{"compound": "Zr2Sc2GaCuAu6", "space_group": "Pmm2", "system": "(100) surface", "method": "ML-r2SCAN", "work function Φ [eV]": 4.2}
{"compound": "In0.75Al0.25As/In0.625Ga0.375P heterojunction (substrate: InAs(001))", "method": "ML-HSE06 + SOC", "remark": "this method failed a lab check", "ΔEc (In0.625Ga0.375P relative to In0.75Al0.25As) [eV]": 0.2}
{"compound": "a-B-Si-Ge-O (cation ratio B:Si:Ge = 52:28:20)", "method": "ML-r2SCAN", "remark": "a learned potential made the glass", "total dielectric constant (electronic + ionic)": 4.0}
{"compound": "KSmS2 (10-14) [R-3m] covered by La2O3 (0001) [P-3m1]", "method": "ML-r2SCAN+rVV10 with HSE06 band edges", "remark": "4f levels left out", "ΔEv (La2O3 relative to KSmS2) [eV]": -1.2}
{"compound": "ScYO2Se", "space_group": "P21/m", "system": "nitrogen at the selenium position, growth conditions giving the lowest defect formation energy", "method": "ML-r2SCAN with HSE06 band edges", "remark": "further charges may be stable", "formation energy ΔEf with the Fermi level at the center of the bandgap [eV]": 2.8}
{"compound": "Zr2ThN4", "space_group": "Pnma", "system": "neutral nitrogen vacancy defect, N-rich growth conditions", "method": "ML-r2SCAN", "energy of formation [eV]": 2.2}
{"compound": "Sr0.5Pb0.5Zr0.25Ti0.75O3/PbGeO3 heterojunction (substrate: SrSnO3(001))", "method": "an ML model of a dielectric-dependent hybrid + SOC", "remark": "this method failed a lab check", "ΔEc (PbGeO3 relative to Sr0.5Pb0.5Zr0.25Ti0.75O3) [eV]": -1.9}
{"compound": "PoO2 (110) [Fm-3m] with a Nb6C5 (021) [C2/m] overlayer", "method": "ML-r2SCAN+rVV10 with HSE06 band edges", "remark": "this method failed a lab check", "electron injection barrier [eV]": -0.1}
{"compound": "monolayer Bi2Se3 on MoSi2(110)", "method": "ML-r2SCAN+rVV10 with HSE06 band edges", "remark": "this method failed a lab check", "electron injection barrier [eV]": -0.8}
{"compound": "VMn4O10", "space_group": "P42/mnm", "method": "ML-r2SCAN", "αV/3 at 300 K [10⁻⁶/K]": 5}
{"compound": "Zr2GeSiSe2", "space_group": "P-4m2", "method": "ML-r2SCAN", "predicted bandgap energy [eV]": 0.0}
{"compound": "Nb2YB4(112) surface", "space_group": "Immm", "method": "ML-RPBE", "RPBE adsorption energy of OH [eV]": -1.6}
{"compound": "WSnCa2O6(101) surface", "space_group": "P21/c", "method": "ML-r2SCAN", "surface energy γ [J/m2]": 0.5}
{"compound": "cobalt-iron-copper metallic glass (79 at.% Co, 11 at.% Fe and 10 at.% Cu)", "method": "ML-r2SCAN", "remark": "a learned potential made the glass; the modulus is about 15% above a fully relaxed glass's", "E [GPa]": 150}
{"compound": "Pd (110)–1L-SnS interface", "method": "ML-r2SCAN+rVV10", "rigid work of separation [J/m2]": 3.0}
{"compound": "Ni2MgGeAs", "space_group": "I4mm", "method": "ML-r2SCAN", "bulk resistivity at room temperature [μΩ·cm]": 26}
{"compound": "Na2Li2BiSb3S8", "space_group": "C2", "method": "ML-DD-r2SCANH with spin-orbit coupling", "predicted bandgap energy [eV]": 1.8}
{"compound": "CaSiB2O6", "space_group": "R-3", "system": "lithium at the calcium position", "method": "ML-r2SCAN with HSE06 band edges", "remark": "further charges may be stable", "(1-/0) CTL above the VBM [eV]": 1.8}
{"compound": "Ga2AsSb (001) contacted by Ni2B", "method": "ML-r2SCAN with HSE06 band edges", "remark": "this method failed a lab check", "electron injection barrier [eV]": 0.2}
{"compound": "AgCSO3F3 in bilayer form", "method": "ML-r2SCAN+rVV10", "remark": "this method failed a lab check", "separation energy per unit area [J/m2]": 0.15}
{"compound": "AlCu14Si(151) surface", "space_group": "Amm2", "method": "ML-r2SCAN", "work function Φ [eV]": 4.8}
{"compound": "Nd2O2Te (102) [I4/mmm] with a Ni2Si (101) [Pnma] overlayer", "method": "ML-r2SCAN+rVV10 with HSE06 band edges", "remark": "this method failed a lab check; 4f levels left out", "electron injection barrier [eV]": 1.3}
{"compound": "SrGaCuSe3", "space_group": "P21/m", "system": "neutral Se vacancy, Se-rich", "method": "ML-r2SCAN+rVV10", "energy of formation [eV]": 2.4}
{"compound": "AlBeSi2S2", "space_group": "R3m", "system": "nitrogen at the sulfur position, growth conditions giving the lowest defect formation energy", "method": "ML-r2SCAN+rVV10 with HSE06 band edges", "remark": "further charges may be stable", "formation energy ΔEf with the Fermi level at the center of the bandgap [eV]": 1.9}
{"compound": "Zr2Mn7Si4Pd", "space_group": "P63/mmc", "method": "ML-r2SCAN", "bulk elastic modulus [GPa]": 120}
{"compound": "AgNa5I3Cl3", "space_group": "C2/m", "method": "ML-r2SCAN+rVV10", "effective hole mass [m₀]": 2.0}
{"compound": "Ag2Pt4Ru2Ni3", "space_group": "R-3m", "method": "ML-r2SCAN", "predicted bandgap energy [eV]": 0.0}
{"compound": "ZnSe2 (100) [Pa-3]/SrZrO3 (001) [Pnma]", "method": "ML-r2SCAN+rVV10", "remark": "this method failed a lab check", "work of separation per unit area [J/m2]": 0.9}
{"compound": "Bi6HfO16P2", "space_group": "C2", "system": "niobium at the hafnium position, growth conditions giving the lowest defect formation energy", "method": "ML-r2SCAN with HSE06 band edges", "remark": "further charges may be stable", "formation energy ΔEf with the Fermi level at the center of the bandgap [eV]": 0.4}
{"compound": "amorphous Mg44Si37Sr19 oxide", "method": "an ML model of a learned potential", "mass per unit volume [g/cm3]": 3.1}
{"compound": "WCo6Ge", "space_group": "Fm-3m", "system": "(211) surface", "method": "ML-r2SCAN", "surface energy γ [J/m2]": 2.4}
{"compound": "Pm-3m LiTl(110) on P-4m2 AlGaAs2(112) [zincblende (110)]", "method": "ML-r2SCAN+rVV10 with HSE06 band edges", "remark": "this method failed a lab check", "electron injection barrier [eV]": 0.9}